Learned estimates of DFT results for real and hypothetical materials

Sc₂₄Al₇GaN₃₂ [Pnna], vacancy on the N sublattice, in the growth that favours it most by ML-r²SCAN with HSE06 band edges (remark: further charges may be stable) => formation energy with the Fermi level at midgap 0.22 eV
K₄SnSiSe₆ [P1] by ML-r²SCAN+rVV10 => average LTC at 300 K excluding isotope scattering, from r2SCAN Boltzmann transport calculations 0.35 W/m·K
NaMgAlV₂F₁₃ [P3̄1c] by ML-HSE06 => estimated energy band gap 2.48 eV
Cu₆Mn₉O₂₀ [Cm] by ML-r²SCAN+U => estimated energy band gap 0.12 eV
Cu₁₆B₁₅PS₃₂ [P4̄] by ML-HSE06 => estimated energy band gap 2.25 eV
C₄H₁₂Cl₃CuN₂ [P1̄] by ML-r²SCAN+rVV10 => electron effective mass 1.77 mₑ
CsCdAsO4 [P21/m], neutral Cs vacancy, Cs-rich by ML-r²SCAN => E_f 5.36 eV
SrTe₃ [P4̄2₁m] by ML-r²SCAN => average LTC at 300 K excluding isotope scattering, from r2SCAN Boltzmann transport calculations 0.59 W/m·K
Cu5GePRuAu7 [Cm] by ML-r²SCAN => bulk resistivity at room temperature 23.9 micro-ohm cm
CdGeAs₂ [I4̄2d] by ML-r²SCAN+rVV10 => direction-averaged coefficient of linear thermal expansion (CLTE) at 300 K 6.0 ppm/K
Cs2Ba3Bi5O15 [Fm-3m] by ML-r²SCAN => modulus of elasticity in shear 75 GPa
P3̄m1 Ge₂Sb₂Te₅ (0001)/I4₁/a SrWO₄ (001) stack by ML-r²SCAN+rVV10 (remark: this method failed a lab check) => work of separation W_sep 0.30 J m-2
bcc W, dilute limit of In doping by ML-r²SCAN => heat of solution with respect to the pure elemental solute 1.98 eV
F-43m CdS(100) on Pm-3m CsPbF3(100) by ML-r²SCAN+rVV10 with HSE06 band edges => valence band offset of CdS with respect to CsPbF₃ -0.72 eV
non-crystalline Si₀.₆₄Sr₀.₃₆O₁.₃₄N₀.₂ by ML-HSE06 (remark: a learned potential made the glass) => estimated Eg including tail states 4.55 eV
Ra2LaAsO6 [Fm-3m], neutral As vacancy, As-rich by ML-r²SCAN => E_f 10.57 eV